Surrogate-model predictions

wurtzite AlN, 1NN complex of the I_N substitutional defect with a vacant Al site | ML-HSE06 (remark: shallow levels aren't counted) | energy of the +1/0 transition above the valence band top: 2.11 eV